## ZnTh$_{2}$Si (space group Amm2)
ML-r2SCAN meta-GGA results
interband part of Im ε(ω) at a photon energy of 1.25 eV: 32

## monoclinic gold rhodium telluride AuRh₂Te₄ (space group C2/m)
ML-r2SCAN meta-GGA results
interband part of Im ε(ω) at a photon energy of 1.25 eV: 26

## BiV$_{3}$ (space group Pm-3n)
ML-r2SCAN meta-GGA results
interband part of Im ε(ω) at a photon energy of 1.25 eV: 40

## NbIr4Fe (space group P-42m)
ML-r2SCAN meta-GGA results
interband part of Im ε(ω) at a photon energy of 1.25 eV: 50

## W$_{10}$Si$_{3}$Pa$_{3}$ (space group Fmm2)
ML-r2SCAN meta-GGA results
interband part of Im ε(ω) at a photon energy of 1.25 eV: 40

## Pd$_{4}$Ba$_{2}$Si$_{3}$ (space group Cmce)
ML-r2SCAN meta-GGA results
interband part of Im ε(ω) at a photon energy of 1.25 eV: 22

## Mg$_{5}$Co (space group Pmma)
ML-r2SCAN meta-GGA results
interband part of Im ε(ω) at a photon energy of 1.25 eV: 38

## Pa2CuAu3 (space group Pmm2)
ML-r2SCAN meta-GGA results
interband part of Im ε(ω) at a photon energy of 1.25 eV: 37

## P$_{5}$PdS$_{8}$ (space group F-43m)
ML-r2SCAN meta-GGA results
interband part of Im ε(ω) at a photon energy of 1.25 eV: 3.4

## InZnF$_{6}$ (space group Fm-3m)
ML-r2SCAN meta-GGA results
interband part of Im ε(ω) at a photon energy of 1.25 eV: 1.0

## NiPt5Ag2 (space group I4/mmm)
ML-r2SCAN meta-GGA results
interband part of Im ε(ω) at a photon energy of 1.25 eV: 46

## HfZrMn7AlCr5Cu (space group P4mm)
ML-r2SCAN meta-GGA results
interband part of Im ε(ω) at a photon energy of 1.25 eV: 28